Estimated by a model fitted to DFT

W(110) on Sr2TiO4(001) (K2NiF4 structure); ML-predicted r²SCAN+rVV10 (remark: this method failed a lab check: a work of adhesion's change between two substrates); work of separation 1.44 J m-2